ML estimates for known or invented materials.

ML-HSE06 gives Sr2Ga3O6 [I-43m, #217] a predicted band-gap energy of 0.8 eV.

ML-HSE06 predicts that NiAs-type TiS has a predicted band-gap energy of 0.0 eV.

ML-HSE06 gives LiAcW2O8 [P-1] a predicted band-gap energy of 5.3 eV.

ML-HSE06 gives Na2AgCr2O8·2H2O [P-1, #2] a predicted band-gap energy of 2.3 eV.

ML-HSE06 gives Sr2LaNb4ZnO8 [P21/m, #11] a predicted band-gap energy of 0.0 eV.

ML-HSE06 gives Mn3Ru4SeS13 [Pbcm, #57] a predicted band-gap energy of 0.6 eV.

ML-DD-r²SCANH predicts that YBeBO4 [I-4] has a predicted band-gap energy of 9.1 eV.

ML-HSE06 gives SrGaF5 [C2/c, #15] a predicted band-gap energy of 8.3 eV.